Approximate values: calculated results with some random noise added.

The barrier to long-range migration in three dimensions obtained with approximate r2SCAN meta-GGA for Ni-vacancy-assisted migration of Ni-site Ag in NiSi (Pnma, orthorhombic) is about 2.4 eV.
Approximate r2SCAN meta-GGA predicts the barrier to long-range migration in three dimensions for Li diffusing interstitially in In2O3 (Ia-3, bixbyite, 1+ charge state) to be 0.33 eV.
According to approximate HSE06 hybrid DFT, the barrier to long-range migration in three dimensions for Cr diffusing interstitially in MgO (3+ charge state, unpaired electrons: 3) (remark: 1 of the search's elastic bands or relaxations gave no result, which could hide a lower path; In r2SCAN a form with the displaced host atom further from the guest, or the host further rearranged, lies up to 0.8 eV below the lowest compact form) equals about 1.53 eV.
Within the approximate HSE06 hybrid DFT approximation, the barrier to long-range migration in three dimensions for Al migration by the interstitial mechanism in BAs (F-43m, zinc-blende, charge +3) takes the value about 2.27 eV.
Within the approximate r2SCAN meta-GGA approximation, the barrier to long-range migration in three dimensions for As migration by the interstitial mechanism in Ge (Fd-3m, diamond-cubic, charge +1) takes the value 0.26 eV.
Question: For Co diffusing interstitially in MgO (1+ charge state, unpaired electrons: 2), what is the barrier to long-range migration in three dimensions in approximate r2SCAN meta-GGA? Answer: 0.69 eV.
Modelling N diffusing interstitially in InGaAs2 (P-4m2, ordered zinc-blende, neutral charge state, unpaired electrons: 1) (remark: In r2SCAN, at the highest saddle, a mostly filled level lies 0.45 eV above the host's conduction edge, so with that method's gap the defect may not hold this charge there) with approximate HSE06 hybrid DFT, one finds that the 2D migration barrier in the (0 0 1) plane is about 1.1 eV.
As for O-vacancy-assisted migration of O-site N in Al2O3 (R-3c, corundum, 1- charge state) (remark: At the highest saddle the closed shell isn't the lowest electronic state), the barrier to long-range migration in three dimensions with approximate HSE06 hybrid DFT comes out at 5.03 eV.
Approximate r2SCAN meta-GGA predicts the barrier to long-range migration in three dimensions for Cu diffusing interstitially in Y2O3 (Ia-3, bixbyite, 1+ charge state) (remark: The test that the top is a first-order saddle didn't settle) to be 1.7 eV.
Approximate r2SCAN meta-GGA | Co migration by the interstitial mechanism in YF3 (Pnma, orthorhombic, charge 0, unpaired electrons: 1) | barrier to migration in the [0 1 0] direction | 0.5 eV
Note on H diffusing interstitially in ZnO (1+ charge state): barrier to long-range migration in three dimensions with approximate HSE06 hybrid DFT is about 0.52 eV.
Estimated barrier to long-range migration in three dimensions for Al diffusing interstitially in ZnTe (3+ charge state) (remark: In r2SCAN a form with the displaced host atom further from the guest, or the host further rearranged, lies up to 0.5 eV below the lowest compact form) (approximate HSE06 hybrid DFT): about 0.61 eV.
For the barrier to migration in the [0 0 1] direction of Cl migration by the interstitial mechanism in SnO2 (P42/mnm, rutile, charge +1), approximate HSE06 hybrid DFT yields about 0.92 eV.
The table lists the approximate r2SCAN meta-GGA 2D migration barrier in the (-1 0 2) plane for In diffusing interstitially in HfO2 (P21/c, monoclinic, 3+ charge state) as 2.64 eV.
As for N diffusing interstitially in InGaZnO4 (P2/m, ordered crystalline, 3+ charge state), the barrier to migration in the [0 1 0] direction with approximate HSE06 hybrid DFT comes out at about 1.5 eV.
For the barrier to migration in the [0 0 1] direction for Hf-vacancy-assisted migration of Hf-site Mg in HfO2 (P21/c, monoclinic, 6- charge state) (remark: The guest and the vacancy have formal charges of one sign, so they may repel, and be kept together only by the definition), the approximate r2SCAN meta-GGA value is about 2.5 eV.
